These calculated values have been blurred a little, so none is exact.

For the valence band offset Ev(LaScO3) − Ev(SrHfO3) for LaScO3/SrHfO3, strained to PbSnO3 (001), the approximate dielectric-dependent hybrid with spin–orbit coupling value is about 0.4 eV.
According to approximate r2SCAN+rVV10 with HSE06 band edges, the conduction band offset Ec(Cu2WS4) − Ec(MoSi2N4) for a bilayer with Cu2WS4 on top of MoSi2N4 equals about -0.18 eV.
The predicted acceptor ionization energy (0/-1) for As on C's site next to Be on C's site in C (Fd-3m), using approximate DFT-r2SCAN, is about 1.98 eV.
Using approximate r2SCAN with HSE06 band edges, we find that the n-type Schottky barrier height for the AlN (0001)–YSb interface (remark: this method failed its lab check) is about 2.59 eV.
This section concerns C on N's site next to a vacancy of O in Si2N2O (Cmc21), whose binding energy of the complex (Fermi energy at the conduction band edge, positive if bound) in approximate DFT-HSE06 is about -1.06 eV.
Question: For vacancy-assisted diffusion of substitutional Ti on Ni sites in Ni, what is the energy of the highest-lying transition state in which the impurity atom moves in approximate DFT-r2SCAN? Answer: 0.7 eV.
The approximate DFT-r2SCAN free energy of solute segregation to grain boundaries for Se solute in W at 800 K is -1.8 eV.
Going by approximate DFT-HSE06, the binding energy of the complex (neutral defects, positive if bound) for v(Si)-v(Si) in Si should be about 2.0 eV.
We report the approximate DFT-r2SCAN segregation energy E_seg from the InP interior for a substitutional Si impurity (Al or In site) at the In0.5Al0.5As/InP(001) interface (sheet concentration of 0.72×10¹⁴ atoms/cm²) as 0.00 eV.
Turning to Mg on Hf's site next to Y on Hf's site in HfZrO4 (Pc, an ordered alloy) (remark: Mg_Hf–Y_Hf can rearrange into a lower defect; the host may rearrange around Mg_Hf(0)), the approximate DFT-HSE06 binding energy of the complex (neutral defects, positive if bound) amounts to about 1.23 eV.
When C on O's site next to Ti on Ga's site in beta-Ga2O3 (C2/m) is treated with approximate DFT-r2SCAN, the (+1/-1) charge transition level above the VBM is 2.53 eV.
In the case of a Ta3Os/a-Al2O3 stack (remark: a learned potential made the glass; doubtful), the p-type Schottky barrier height from approximate r2SCAN with HSE06 band edges is about 4.31 eV.
The approximate DFT-r2SCAN segregation energy per point defect for a (31-40) Ru grain boundary containing one O atom in each of interstitial voids 1 and 2 is about -1.4 eV.
Turning to N(O)-Y(Al) in α-Al2O3, the approximate DFT-HSE06 acceptor ionization energy (0/-1) amounts to about 3.07 eV.
The table lists the approximate r2SCAN+rVV10 with HSE06 band edges conduction band offset Ec(Nb2O5) − Ec(CaTe) for C2/c Nb2O5(111) on Fm-3m CaTe(100) as about -2.12 eV.
Approximate DFT-HSE06 predicts the (+8/+6) charge transition level below the CBM for S(O)-W(Hf) in m-HfO2 (remark: S_O–W_Hf(+8) may not be converged; S_O–W_Hf(+6) may not be converged; the host may rearrange around S_O–W_Hf(+6); the host may rearrange around S_O–W_Hf(+8); a level of S_O–W_Hf may be missing) to be about 4.9 eV.
